Estimated by a model fitted to DFT

ML-estimated r²SCAN+rVV10 run on Fe2B(001)/Li(110) finished: work of separation = 2.6 J m⁻²
ML-estimated r²SCAN+rVV10 run on ScB12(110)/TaSb2(001) finished: work of separation = 3.6 J m⁻²